Estimated by a model fitted to DFT

F on O's site next to W on Zr's site in monoclinic ZrO2 [P21/c] was studied in ML-estimated HSE06 (remark: shallow levels aren't counted), where its transition level above valence band (0/-1) equals 5.05 eV.